Estimates, from a fitted model

# ML-estimated Debye temperature θ_D [K]; ML-estimated bulk modulus B [GPa]
Sb7W3 | 270, 120
Ba0.8Sr0.2Pb3 | 130, 34
Eu0.77Co0.23S2 | 270, 62
CaSn3PtW3 | 260, 140
LaGe3W | 250, 100
LaFe4B12 | 780, 210
tetragonal Y4SiTe3 (space group I4/mmm) | 250, 61
Mn3Si0.38P0.62 | 460, 120
Mn3Sb7 | 250, 53
GdMnCo | 260, 79
BaLuTiFeS6 | 270, 55
Sb2AuI | 150, 40
La2Co6Hg3S15 | 290, 79
K2HfOs4S15 | 200, 28
Ag0.09Li0.21TaS2 | 250, 80
La2Pd25P12 | 270, 150